Estimates for ideal, clean interfaces

Zn(0001) on MoC(10−10) (tungsten carbide structure)
functional: ML-predicted r2SCAN+rVV10
remark: this method has passed no lab check, and failed one on pairs that react
interface separation energy: 2.01 J/m2

I4/mmm WSi2(001) on Pm-3n V3Si(110)
functional: ML-predicted r2SCAN+rVV10
work of separation per unit area: 4.96 J/m2

W(110) [Im-3m] on top of Ti2C(110) [Fd-3m]
functional: ML-predicted r2SCAN+rVV10
work of separation per unit area: 4.31 J/m2

SmRh(110) [Pm-3m] on top of ZrCoBi(110) [F-43m]
functional: ML-predicted r2SCAN+rVV10
remark: this method failed a lab check: work of separation
work of separation per unit area: 2.72 J/m2

Ir3Ge7(110) [Im-3m] on top of CrSi2(10-10) [P6222]
functional: ML-predicted r2SCAN+rVV10
remark: this method failed a lab check: work of separation
work of separation per unit area: 3.22 J/m2

P63/mmc ZrNi3(10-11) on Fm-3m Co(100)
functional: ML-predicted r2SCAN+rVV10
work of separation per unit area: 4.07 J/m2

CoSi2(111) [Fm-3m] on top of SrTiN2(001) [P4/nmm]
functional: ML-predicted r2SCAN+rVV10
remark: this method failed a lab check: work of separation
work of separation per unit area: 1.02 J/m2

Cu(100) [Fm-3m] on top of Mo3Al2C(100) [P4132]
functional: ML-predicted r2SCAN+rVV10
work of separation per unit area: 3.66 J/m2

Fd-3m LaMg2(100) on I-42d CuAlTe2(001)
functional: ML-predicted r2SCAN+rVV10
remark: this method failed a lab check: work of separation
work of separation per unit area: 2.25 J/m2

ScTe(10-10) [P63/mmc] on top of Cs2O(0001) [R-3m]
functional: ML-predicted r2SCAN+rVV10
remark: this method failed a lab check: work of separation
work of separation per unit area: 0.27 J/m2

Re(0001) [P63/mmc] on top of V2O5(001) [P21/m]
functional: ML-predicted r2SCAN+rVV10
remark: this method failed a lab check: work of separation
work of separation per unit area: 1.71 J/m2

MgPd(110) [Pm-3m] on top of BaH2(001) [Pnma]
functional: ML-predicted r2SCAN+rVV10
remark: this method failed a lab check: work of separation
work of separation per unit area: 1.05 J/m2

YPO4(110) [I41/amd] on top of Fe2O3(0001) [R-3c]
functional: ML-predicted r2SCAN+rVV10
work of separation per unit area: 0.77 J/m2

TiC(100) [Fm-3m] on top of PtS2(0001) [P-3m1]
functional: ML-predicted r2SCAN+rVV10
remark: this method failed a lab check: work of separation
work of separation per unit area: 0.74 J/m2

NdZn(110) [Pm-3m] on top of Pd7Se2(10-1) [P21/c]
functional: ML-predicted r2SCAN+rVV10
work of separation per unit area: 3.18 J/m2

Cr(110) [Im-3m] on top of RbCl(110) [Fm-3m]
functional: ML-predicted r2SCAN+rVV10
remark: this method failed a lab check: work of separation
work of separation per unit area: 0.57 J/m2